Estimates, from a fitted model

For each compound: ML-estimated static dielectric constant; ML-estimated room-temperature thermal conductivity [W/(cm K)]; ML-estimated ΔH_f [eV per atom]; ML-estimated fusion temperature [K]
H3N0.8O0.2 is 3.77, 0.0250, -0.39, 290
Pb0.4Cd0.6F2 is 14.3, 0.0135, -2.39, 1100
Sr2TeGe2O7 is 9.5, 0.0159, -2.30, 1500
Hg2H4As2O9 is 9.2, 0.0170, -1.08, 670
Cr1.54Ga0.46O3 is 11.9, 0.071, -2.36, 2300
Ba1.75Sr0.25TbNbCe0.018O6.04 is 40.4, 0.0213, -3.40, 2500
Mn2FePO6 is 13.9, 0.0366, -2.19, 1400
Al3Sb5O12 is 10.3, 0.0282, -2.21, 1200
LuAgV2O7 is 11.3, 0.0206, -2.48, 1400
Mg0.99Mn0.01O2H2 [P-3m1] is 7.4, 0.157, -1.91, 1000
Nb0.05V0.95O1.01 is 14.2, 0.081, -2.24, 2400
PrH2PO5 is 10.0, 0.0172, -2.57, 1100
ABW-type FeCsO4Si is 8.2, 0.0268, -2.45, 1400
Nb2Ba5Sb2O15 is 24.0, 0.0151, -2.85, 2000
Fe2ZnSiO5 is 9.6, 0.0287, -2.14, 1600
MoEu2O5 is 15.9, 0.0282, -2.95, 1900
ZnS0.93O0.07 is 8.6, 0.077, -1.07, 1800
La4Si3O12 is 14.3, 0.0315, -3.65, 2100
Ba2Mg0.91Zn0.09WO6 is 18.6, 0.0361, -3.00, 2200
Sr2CoB2Se6 [C2/m] is 10.7, 0.0117, -1.01, 1100
ZnLi3Cl5 is 7.4, 0.0124, -1.92, 720
BaBr0.05Cl1.95 is 7.7, 0.0143, -2.97, 1200
Cu2Gd2O5 is 13.7, 0.0301, -2.46, 1900
LiNO2 is 5.8, 0.0254, -1.00, 520